Approximate values from a learned model for real and hypothetical materials.

Task: estimate the ML-r2SCAN+U and HSE06 result for perovskite thulium manganite.
Answer: static dielectric constant 17.5

Q: What does ML-r2SCAN+U and HSE06 give for orthorhombic Cs2KPtF6 (cesium potassium platinum fluoride) (space group Immm, no. 71)?
A: The static dielectric constant is 6.02.

Task: estimate the ML-PBEsol+U result for triclinic Pd3ScF12 (palladium scandium fluoride) (space group P-1, no. 2).
Answer: static dielectric constant 7.8

Task: estimate the ML-r2SCAN result for triclinic Tb2EuInGa2F12 (space group P-1, no. 2).
Answer: static dielectric constant 14.4

Q: What does ML-r2SCAN0 give for triclinic ordered SrSi0.5Sn0.5O3 (space group P1, no. 1)?
A: The static dielectric constant is 12.5.

Task: estimate the ML-r2SCAN result for orthorhombic CsLi2BS3 (space group Pnma, no. 62).
Answer: static dielectric constant 7.8

Task: estimate the ML-r2SCAN+U+rVV10 and HSE06 result for triclinic SnGe4H4O4·4H2O (space group P-1, no. 2).
Answer: static dielectric constant 7.4

Q: What does ML-r2SCAN give for triclinic NaGd(SO4)2 (space group P-1, no. 2)?
A: The static dielectric constant is 9.1.